# Properties predicted by machine learning for real and hypothetical materials (not first-principles results)

[ML-DFT (r2SCAN)] (100) KCa₃Ta₄O₁₂ surface [Im3̄, cubic]: surface energy σ = 1.22 J m-2
[ML-DFT-PBEsol] CaZn₂Al₂Te₂ [P3̄m1, trigonal]: modulus of elasticity in shear = 20.8 GPa
[ML-r2SCAN+U] Gd₄CoCr₃O₁₂ [P1̄, triclinic], at 300 K: lattice thermal conductivity without isotope scattering = 8.4 W/mK
[ML-DFT (r2SCAN)] HfGe2N4 [Pnma]: E_form = -0.65 eV per atom